Every entry in this file is a machine-learned estimate of what the listed functional would return, not a calculated or measured result. Some random noise has been added.

ML-estimated r2SCAN | interstitial Fe located at the Si(001)/Os boundary (remark: an idealized interface) | segregation energy (negative when the best interface site is more stable than a site inside the semiconductor) | -1.9 eV
For reference, the ML-estimated r2SCAN segregation energy per dopant atom for an extra F atom between lattice sites at the plane of contact between PdGa5 and Si(001) (remark: an idealized interface) is -1.6 eV.
The ML-estimated r2SCAN result for the dopant segregation energy (best interface site relative to the semiconductor interior, negative if the interface is preferred) of Au at an interstitial site at the interface of NiGa (CsCl type) on Ge(001) (remark: an idealized interface) is -2.3 eV.
Going by ML-estimated r2SCAN, the segregation energy per dopant atom for a substitutional Al atom at the Si(110) face beneath a layer of Zr3Cu4Si2 (relaxed from COD 1539121) (remark: an idealized interface) should be about -1.4 eV.
The value we adopt for the ML-estimated r2SCAN interfacial segregation energy (energy at the preferred interface site, taking the semiconductor interior as zero) of a substitutional Bi atom where Ga meets Si(111) (remark: an idealized interface) is -1.5 eV.
Turning to an extra W atom between lattice sites located at the Si(001)/amorphous Al2Ti2O7 boundary (remark: an idealized interface; a learned potential made the glass), the ML-estimated r2SCAN segregation energy (best interface site versus semiconductor bulk, negative values favour pile-up) amounts to 0.0 eV.
Evaluating the segregation energy per dopant atom for an interstitial Pt atom at an interface site in the Pd/Si(110) stack (remark: an idealized interface) with ML-estimated r2SCAN gives -2.6 eV.
What does ML-estimated r2SCAN give for the interfacial segregation energy of one Si atom in place of a host Ge atom where Li meets Ge(110) (remark: an idealized interface)? 0.20 eV.
